Estimates, from a fitted model

For each compound: ML-estimated bandgap [eV]; ML-estimated Debye temperature θ_D [K]
K2TiBr6 1.76 146
BiTlSeTe 0.05 156
AgNbK2Se4 2.15 150
Zn2Ge 0.71 321
SrLi2MgP2O8 8.04 581
RbI0.96V0.04O4 (I4_1/a, No. 88) 3.33 187
Bi0.02Sb0.98I3 2.11 108
Na2Mn(GeS3)2 2.44 244
Sb1.92As0.08Se3 1.14 175
Bi0.99Er0.01FeO3 2.24 310
Ga0.85Mn0.15HO2 3.45 553
In0.997B0.003P 1.35 302
Na2In1.3Ga0.7SiS6 3.36 241
Sr0.95Ba0.05Cu2O2 3.30 286
BiFe0.49Yb0.51O3 2.24 299
Ba0.68Ca0.32TiO3 3.41 462
MgMo2O5 (Cmcm) 1.36 516
Re0.13Sb0.87O2 2.33 296
Mn0.03Al0.97N 5.20 917
Ag2ZnO2 1.76 215
Ga1.99Hf0.01O3 (C2/m) 4.83 558
CsLaCd0.9Zn0.1Te3 2.02 131
Sn2Na4S11 2.33 255
AlNaBr4 5.69 136
Nb2Mn3O8 2.70 462
PtI2 1.66 120
Be0.9Zn0.1O 8.28 1002
Ta11Cu4.9Ba0.1O30 2.62 381
Cu1.88Sr0.04O0.9Ti0.18 1.62 295
Gd2W3O12 4.44 295
P0.95Ge0.05 1.22 339
Si0.75Ge2.25N4 3.79 687